Estimated by a model fitted to DFT

| Compound | Case | Theory | Binding energy (positive if they attract) (between neutral defects) [eV] |
|---|---|---|---|
| monoclinic HfO2 | C on Hf's site next to Te on O's site | ML-predicted HSE06 | 3.01 |